Surrogate-model predictions for materials that may not exist.

formula, space group, method, long-wavelength birefringence
BaCa2PbCl8, Pmmm, ML-r2SCAN+rVV10 shifted to the HSE06 gap, 0.0108
CsLiHfSO2, P-1, ML-r2SCAN shifted to the HSE06 gap, 0.097
Zn2Sn9O13, P-1, ML-r2SCAN+U shifted to the HSE06 gap, 0.152
BiZn2SbO6, R3, ML-r2SCAN+U shifted to the HSE06 gap, 0.033